# ML estimates for known or invented materials

When the AlAs(110)/Er3Si5 interface is calculated with ML-r2SCAN, the energy per unit interface area is 0.11 J/m2.
When the CaAg2S2 (01-12) surface in P-3m1, trigonal (from the bulk band edges) is calculated with ML-r2SCAN, the ionization energy is 5.11 eV.
We ran ML-r2SCAN+rVV10 on the InCl4 (001) surface in C2/m, monoclinic (from the bulk band edges) and found that its ionization energy is 7.97 eV.
We ran ML-HSE06 + spin-orbit coupling on GaAs0.6875P0.3125/In0.25Ga0.75As on GaAs(001) (remark: this method failed a lab check) and found that its conduction band offset ΔE_c (positive if lower in the first layer) is -0.42 eV.
We ran ML-r2SCAN+rVV10 with HSE06 band edges on cubic PbTiO3(100) covered by tetragonal TaO2(100) (remark: this method failed a lab check) and found that its n-type SBH is 0.00 eV.
We ran ML-r2SCAN, quasi-harmonic to first order on TiAl2 in Immm, orthorhombic and found that its mean linear thermal expansion coefficient at room temperature from r2SCAN is 10.2 ×10⁻⁶ K⁻¹.
When hexagonal BeO(10-10) covered by tetragonal ZrH2(101) is calculated with ML-r2SCAN+rVV10 with HSE06 band edges (remark: this method failed a lab check), the n-type SBH is 4.79 eV.
When Pd2GaO3 in P-3m1 is calculated with ML-r2SCAN, the free-carrier plasma frequency is 2.73 eV.
When La6WPo4 in Cmcm, orthorhombic is calculated with ML-HSE06, the predicted bandgap energy is 0.00 eV.
We ran ML-r2SCAN on KNa2BN2 in I4/mmm and found that its effective mass of holes is 2.63 m₀.
When the (001) surface of CdHg3S4 in I-42m is calculated with ML-r2SCAN, the ionization energy is 5.82 eV.
We ran ML-r2SCAN on Sc2Pd2Si in P4/mbm, tetragonal and found that its shear modulus is 39.4 GPa.
We ran ML-r2SCAN on the ZnO(000-1)/Sn interface and found that its energy per unit interface area is 0.68 J/m2.
When KRbCoAs in Pmn21 is calculated with ML-r2SCAN, the electronic part of the relative permittivity at the r²SCAN level is 7.47.
We ran ML-HSE06 on CsSeO2Cl in P21/m, monoclinic and found that its predicted bandgap energy is 3.27 eV.
We ran ML-r2SCANh on Lu2MoO6 in C2/c, monoclinic and found that its static dielectric constant κ is 17.1.
We ran ML-r2SCAN on In2Hf2O7 in P21/c, monoclinic (remark: without LO-TO splitting) and found that its highest-frequency Γ mode without LO–TO splitting is 836 1/cm.
When the Rb2AuBi (100) surface in Cmcm, orthorhombic is calculated with ML-r2SCAN, the ionization energy is 1.73 eV.
We ran ML-r2SCAN with HSE06 band edges on LaZn4 on AlGaN2(10-10) (remark: this method failed a lab check) and found that its n-type SBH is 1.86 eV.
When AlTiMo2O6 in R3, rhombohedral is calculated with ML-r2SCAN+U, the effective mass of holes is 5.8 m₀.
We ran ML-HSE06 on TmNiO2 in Pnnm, orthorhombic (remark: 4f levels left out) and found that its predicted bandgap energy is 2.42 eV.
We ran ML-r2SCAN with HSE06 band edges on an iodine-site vacancy in PN4H8I in P4/nbm, tetragonal (remark: further charges may be stable) and found that its (0/-) defect level above the top of the valence band is 4.26 eV.
When Nb on Ta's site in Ca2CrTaO6 in P21/m is calculated with an ML model of the study of a defect (r2SCAN+rVV10, against HSE06's band edges) (remark: further charges may be stable), the defect formation enthalpy at mid-gap E_F under the growth conditions most favourable to the defect is 0.41 eV.
When CaSc7In8Te16 in P-1 is calculated with ML-r2SCAN+rVV10, the enthalpy of formation is -0.99 eV per atom.
When amorphous La52Ta37Fe9Zr2 oxide is calculated with ML-r2SCAN (remark: a learned potential made the glass), the static relative permittivity is 21.7.
When amorphous SiO2/HfO2 with an oxide layer of 75% Zr and 25% Tc is calculated with ML-r2SCAN (remark: a learned potential made the glass; this method failed a lab check; the HfO2 is largely crystalline), the V_th shift is -0.213 V.
When MgHf2Ta2As2 in P-3m1, trigonal is calculated with ML-r2SCAN, the predicted bandgap energy is 0.00 eV.
We ran ML-r2SCAN on Ca6Pd2Ga in Immm and found that its enthalpy of formation is -0.46 eV per atom.
When Ca2CoO3 in Cmce is calculated with ML-r2SCAN+U, the effective mass of holes is 3.4 m₀.
When Al2Si2O7 in Fd-3m, cubic is calculated with ML-r2SCAN, the ε_∞ is 3.40.
When a film of orthorhombic BaCO3(101) on monoclinic AlNbO4(001) is calculated with ML-r2SCAN+rVV10 with HSE06 band edges, the valence band offset ΔE_v (positive if lower in the substrate) is 0.57 eV.
When Ca3PuHf2N6 in C2/m, monoclinic is calculated with ML-HSE06, the ε_∞ is 7.91.